Estimates from a network trained on simulations for real and hypothetical materials (not first-principles results):

ML-r²SCAN predicts that La3Lu3Co4Ag4Ge8 [C2/m, #12] has an atomization energy per atom of 4.49 eV atom⁻¹.